{"compound": "Ag (111) on α-cristobalite-structured SiO2 (111)", "method": "ML-r2SCAN+rVV10 with HSE06 band edges", "Schottky barrier Φ_n [eV]": 4.79}
{"compound": "Rh (001) on ZnO (11−20)", "method": "ML-r2SCAN+rVV10 with HSE06 band edges", "Schottky barrier Φ_n [eV]": 0.36}
{"compound": "Sb(0001) on Ta2O5(110) (B-type pentoxide structure)", "method": "ML-r2SCAN+rVV10 with HSE06 band edges", "Schottky barrier Φ_n [eV]": 2.42}
{"compound": "Sb (0001) on LaOCl (001)", "method": "ML-r2SCAN+rVV10 with HSE06 band edges", "Schottky barrier Φ_n [eV]": 2.00}
{"compound": "Al (001) on ZnTiO3 (0001)", "method": "ML-r2SCAN+rVV10 with HSE06 band edges", "Schottky barrier Φ_n [eV]": 0.94}
{"compound": "Co(0001) on SnO2(101) (rutile structure)", "method": "ML-r2SCAN+rVV10 with HSE06 band edges", "Schottky barrier Φ_n [eV]": -0.05}
{"compound": "Os (0001) on LiGaO2 (100)", "method": "ML-r2SCAN+rVV10 with HSE06 band edges", "Schottky barrier Φ_n [eV]": 1.88}
{"compound": "Al (111) on SnO (001)", "method": "ML-r2SCAN+rVV10 with HSE06 band edges", "Schottky barrier Φ_n [eV]": -0.28}
{"compound": "NiAl (110) on anatase-structured TiO2 (101)", "method": "ML-r2SCAN+rVV10 with HSE06 band edges", "Schottky barrier Φ_n [eV]": 0.10}
{"compound": "Ni (001) on Ca-terminated CaTiO3 (010)", "method": "ML-r2SCAN+rVV10 with HSE06 band edges", "Schottky barrier Φ_n [eV]": 0.99}
{"compound": "Ga (010) on InTaO4 (−111)", "method": "ML-r2SCAN+rVV10 with HSE06 band edges", "Schottky barrier Φ_n [eV]": 1.71}
{"compound": "Rh(001) on SnO(001) (litharge structure)", "method": "ML-r2SCAN+rVV10 with HSE06 band edges", "Schottky barrier Φ_n [eV]": 0.06}